Rough figures, taken from calculations and perturbed at random.

In the approximate HSE06+SOC description of the AlxGa1−xSb (x = 0.75)/GaAs1−xSbx (x = 0.75) heterojunction, pseudomorphic on InAs0.625P0.375(001), the electron barrier from the first layer into the second layer is -0.4 eV.
Based on approximate dielectric-dependent hybrid+SOC, the electron barrier from the first layer into the second layer for β-In0.5Ga1.5O3/β-Al0.25In0.5Ga1.25O3 on β-Al0.25In0.5Ga1.25O3(010) is estimated at about 0.17 eV.
The electron barrier from the first layer into the second layer that approximate dielectric-dependent hybrid+SOC assigns to KNbO3/BiInO3 on KNbO3(001) (remark: this method failed a lab check: barrier for electrons) is 1.25 eV.
Modelling the AlxGa1−xAs (x = 0.6875)/InxGa1−xP (x = 0.6875) heterojunction, pseudomorphic on GaAs(110) with approximate HSE06+SOC, one finds that the electron barrier from the first layer into the second layer is -0.30 eV.
The approximate dielectric-dependent hybrid+SOC prediction for the electron barrier from the first layer into the second layer of the PbSnO3/SrZrxHf1−xO3 (x = 0.75) heterojunction, pseudomorphic on KTaO3(001) (remark: this method failed a lab check: barrier for electrons) is 1.53 eV.
